Estimates, from a fitted model

Columns: ML-estimated bandgap [electron volts]; ML-estimated bulk modulus [GPa]; ML-estimated Debye temperature [K]; ML-estimated average volume per atom [Å³]
Ba3Mg0.8Sr0.2Ta2O9, 4.26 137 412 13.89
LiEu6AuSe11, 0.93 61 197 25.1
TmCd4Ga3O10, 3.14 143 354 13.03
BiNaOS, 1.46 46.1 230 19.52
Cd0.26Cu2SnZn0.74S4, 1.45 70 296 20.3
ZrBiIr, 1.10 149 253 21.6
Li2Cd0.5SnHg0.5Se4, 1.63 35.8 200 25.6
Tl2Mn1.95Mo0.05O7, 1.71 200 380 11.23